About these data: all values are estimated by a machine-learned model of the named method and are neither calculated nor measured. Some random noise has been added.

The table lists the ML-predicted r2SCAN segregation energy (energy change on moving the dopant from inside the semiconductor to its most stable interface site) for interstitial H at the plane of contact between Cr3Si and Si(110) (remark: an idealized interface) as -1.38 eV.
The ML-predicted r2SCAN prediction for the bulk-to-interface transfer energy (dopant energy at the best interface site minus that in the semiconductor) of the Se-on-Si substitution where Ti3Pt5 meets Si(111) (remark: an idealized interface) is -1.6 eV.
ML-predicted r2SCAN best-site segregation energy for an interface between Au2Ga and Si(001) containing P occupying one Si site (remark: an idealized interface): -1.1 eV.
The interface segregation energy (lowest-energy interface site minus semiconductor bulk site) that ML-predicted r2SCAN assigns to an interface between Eu (bcc) and SiGe(001) containing a single B atom replacing Si (remark: an idealized interface) is -0.8 eV.
For a single Mg atom replacing Si at the interface between Er3Si5 and Si(110) (remark: an idealized interface), the interfacial segregation energy expected from ML-predicted r2SCAN is about -3.2 eV.
Applied to Cr at an interstitial site at the plane of contact between amorphous Ta0.7La0.3O2.2 and Si(001) (remark: an idealized interface; a learned potential made the glass), ML-predicted r2SCAN gives the segregation energy (negative when the best interface site is more stable than a site inside the semiconductor) as 0.4 eV.
The bulk-to-interface transfer energy (dopant energy at the best interface site minus that in the semiconductor) for the Cr interstitial where In meets SiGe(001) (remark: an idealized interface), according to ML-predicted r2SCAN, is -0.6 eV.
The ML-predicted r2SCAN number for the segregation energy per atom (most stable interface position minus a position inside the semiconductor) of Sn substituting for Si at the buried interface of ZrSi-covered Si(110) (remark: an idealized interface) is about -0.3 eV.
The short answer is that the ML-predicted r2SCAN energy of segregation (dopant at the optimal interface site minus dopant in the semiconductor) for one Au atom in an interstitial position at the VSi2/Si(110) interface (remark: an idealized interface) is -2.6 eV.
Q: What is the ML-predicted r2SCAN segregation energy per dopant atom for the C_i defect where NiAs2 meets Ge(001) (remark: an idealized interface)? A: about -1.6 eV.
We consider a single Na interstitial at the interface of HfGe on Si(001) (remark: an idealized interface), for which the ML-predicted r2SCAN interfacial segregation energy is about -2.29 eV.
The ML-predicted r2SCAN number for the dopant segregation energy of the YSn3/Ge(001) heterointerface hosting one In atom in place of a host Ge atom (remark: an idealized interface) is -1.29 eV.
ML-predicted r2SCAN | a single Co interstitial at the junction of amorphous TiO2 and Si(001) (remark: an idealized interface; a learned potential made the glass) | segregation energy (minimum dopant energy over interface sites minus its energy within the semiconductor) | -1.1 eV
